Estimated by a model fitted to DFT

1. zircon-type hafnium orthosilicate, F interstitial paired with the Mn interstitial (F_{i}–Mn_{i}): ML-predicted DFT-HSE06 binding energy (positive if they attract) (Fermi level at mid-gap) 0.85 eV